All values below are estimates from a machine-learned model of what the named method would give, not calculations or measurements. Some random noise has been added.

In the case of the centre in Ga2O3 (C2/m) resulting from the capture of Au at an interstitial site by the V_Ga defect, the neutral-pair binding energy from ML-predicted HSE06 is 6.1 eV.
Question: For monolayer MoS2 with P at a site normally held by S sitting right next to a vacancy on the Mo sublattice, what is the binding energy (drop in energy from two distant neutral defects to one neutral pair) in ML-predicted HSE06? Answer: 1.64 eV.
Based on ML-predicted HSE06, the pair dissociation energy (energy needed to split the neutral pair into isolated neutral defects) for Cd occupying one Zn site directly beside Ru substituting for Zn in ZnSe (F-43m) is estimated at about 0.66 eV.
For Si3N4 (P63/m) containing In on the Si sublattice and one O atom in an interstitial position as nearest neighbours, we find the ML-predicted HSE06 complex binding energy (sum of the two neutral formation energies minus that of the neutral pair) to be 1.3 eV.
[ML-predicted HSE06] The association energy (energy released on pairing, with all species neutral) for the 1NN complex of In occupying one Si site with interstitial Nb in 4H-SiC is about 2.91 eV.
The short answer is that the ML-predicted HSE06 pair binding energy (energy of the isolated neutral defects minus that of the neutral pair) for the nearest-neighbour pair of interstitial S and one As atom in place of a host Be atom in wurtzite BeO is about 5.5 eV.
According to ML-predicted HSE06, the neutral-pair binding energy for Li on the Mo sublattice directly beside one Mn atom adsorbed on the sheet in monolayer MoS2 equals about 4.8 eV.
If you need the pair dissociation energy (energy needed to split the neutral pair into isolated neutral defects) for the Cr-on-Si substitution paired with the Ba-on-Si substitution at nearest-neighbour distance in SiC (F-43m), ML-predicted HSE06 gives about 0.9 eV.
What does ML-predicted HSE06 give for the binding energy of As substituting for O paired with a single Mo interstitial at nearest-neighbour distance in HfSiO4 (I41/amd) (remark: all defects neutral)? 5.8 eV.
The ML-predicted HSE06 value of the pair dissociation energy (energy needed to split the neutral pair into isolated neutral defects) for the nearest-neighbour configuration of one Co atom in an interstitial position and the Ga-on-Zn substitution in wurtzite ZnO is 0.6 eV.
Checked the ML-predicted HSE06 pair binding energy (energy of the isolated neutral defects minus that of the neutral pair) for a complex of one Zr atom in an interstitial position and the N-on-S substitution at nearest-neighbour separation in MoS2 (P63/mmc) and got 2.8 eV.
The binding energy (separated minus paired, all defects neutral) that ML-predicted HSE06 assigns to Cd on the W sublattice and Si on the Se sublattice side by side in monolayer WSe2 is about 1.51 eV.
The predicted defect-pair binding energy (all species neutral, positive for attraction) for a defect pair in bulk 2H-WS2 with Ge occupying one W site next to a single C interstitial, using ML-predicted HSE06, is about 1.99 eV.
The ML-predicted HSE06 functional places the binding energy (neutral pair relative to its separate neutral parts, positive if bound) for the first-neighbour pair formed by As at a site normally held by O and H on the O sublattice in SnO2 at 0.4 eV.
